Surrogate-model predictions

At the surrogate r²SCAN+rVV10 level, Im-3m Mo(110) on Cmcm BaCu4S3(021) (remark: this method failed a lab check: work of separation) shows a work of separation of 2.7 J/m².
At the surrogate r²SCAN+rVV10 level, YB₆(110) on top of ZrS₂(0001) (remark: this method failed a lab check: work of separation) shows a work of separation of 1.1 J/m².
At the surrogate r²SCAN+rVV10 level, P-62m Pd2Ge(10-10) on Pna21 BeSiN2(010) (remark: this method failed a lab check: work of separation) shows a work of separation of 1.8 J/m².
At the surrogate r²SCAN+rVV10 level, RbSmS₂(0001) on top of Sb₂TeSe₂(0001) shows a work of separation of 0.3 J/m².
According to surrogate r²SCAN+rVV10, ZrIr₃(111) on top of Os(10-11) has a work of separation of 6.2 J/m².
According to surrogate r²SCAN+rVV10, Fm-3m NdSe(100) on Fm-3m PbF2(111) (remark: this method failed a lab check: work of separation) has a work of separation of 1.1 J/m².
According to surrogate r²SCAN+rVV10, the La(001)–Ti₅Si₃(10−10) (Mn5Si3 type) interface (remark: this method has passed no lab check, and failed one on pairs that react) has a work of separation of 2.4 J/m².
At the surrogate r²SCAN+rVV10 level, hexagonal YSi₂(10-11) on top of Ag(111) shows a work of separation of 1.7 J/m².
At the surrogate r²SCAN+rVV10 level, SrGa₄(101) on top of As₂S₃(010) (remark: this method failed a lab check: work of separation) shows a work of separation of 1 J/m².
At the surrogate r²SCAN+rVV10 level, hexagonal YSi₂(10-11) on top of SrS(100) (remark: this method failed a lab check: work of separation) shows a work of separation of 0.5 J/m².
According to surrogate r²SCAN+rVV10, PtTe(0001) on top of FeCo(110) has a work of separation of 2 J/m².
At the surrogate r²SCAN+rVV10 level, Pm-3n Mo3Si(111) on Fm-3m ThO2(111) (remark: this method failed a lab check: work of separation) shows a work of separation of 2.2 J/m².
According to surrogate r²SCAN+rVV10, Cu₃Al(100) on top of Li(100) has a work of separation of 1.8 J/m².
According to surrogate r²SCAN+rVV10, SnS₂(0001) on top of CuSbS₂(001) has a work of separation of 0.4 J/m².
At the surrogate r²SCAN+rVV10 level, monoclinic MoO₂(10-1) on top of Dy(10-10) shows a work of separation of 3.8 J/m².
According to surrogate r²SCAN+rVV10, I4/mcm Mo2B(211) on I4/mcm Ta2B(211) has a work of separation of 5.7 J/m².
At the surrogate r²SCAN+rVV10 level, cubic GaN(110) on top of BeO₂H₂(001) shows a work of separation of 2 J/m².
According to surrogate r²SCAN+rVV10, Ba₃As₂O₈(0001) on top of CaNb₂O₆(100) has a work of separation of 1.4 J/m².
According to surrogate r²SCAN+rVV10, TiAl(001) on top of SrAgP(10-10) (remark: this method failed a lab check: work of separation) has a work of separation of 1.6 J/m².
At the surrogate r²SCAN+rVV10 level, Ag(111) on top of Cu₃NbS₄(100) (remark: this method failed a lab check: work of separation) shows a work of separation of 0.9 J/m².
At the surrogate r²SCAN+rVV10 level, Co₂MnSi(111) on top of ScTe(10-13) shows a work of separation of 3.2 J/m².
At the surrogate r²SCAN+rVV10 level, Ti₂InN(0001) on top of KTaO₃(110) (remark: this method failed a lab check: work of separation) shows a work of separation of 2.4 J/m².
According to surrogate r²SCAN+rVV10, TiRe(100) on top of TlCl(110) (remark: this method failed a lab check: work of separation) has a work of separation of 1.3 J/m².
According to surrogate r²SCAN+rVV10, monoclinic MoO₂(010) on top of CoSn₂(100) has a work of separation of 0.8 J/m².
According to surrogate r²SCAN+rVV10, P63/mcm Hf5Al3N(10-10) on P4/mmm BaNb7O9(001) has a work of separation of 1.8 J/m².
At the surrogate r²SCAN+rVV10 level, hexagonal MoTe₂(0001) on top of SnSe(010) [Cmcm] shows a work of separation of 0.4 J/m².
According to surrogate r²SCAN+rVV10, LuPd(110) on top of YNi₂(100) has a work of separation of 2.9 J/m².
According to surrogate r²SCAN+rVV10, V₂B₃(010) on top of Mo₃Al₂C(100) has a work of separation of 5.6 J/m².
According to surrogate r²SCAN+rVV10, SrNbO₃(100) on top of LaCuO₃(01-12) has a work of separation of 5.5 J/m².
According to surrogate r²SCAN+rVV10, CsAuCl₃(112) on top of RbDyO₂(10-14) has a work of separation of 0.4 J/m².
According to surrogate r²SCAN+rVV10, the Re(0001)–Ni₂B(101) (CuAl2 type) interface (remark: this method has passed no lab check, and failed one on pairs that react) has a work of separation of 5.2 J/m².
According to surrogate r²SCAN+rVV10, the TiAl(101)–Na₂O(110) (antifluorite type) interface (remark: this method failed a lab check: a work of adhesion's change between two substrates) has a work of separation of 1.4 J/m².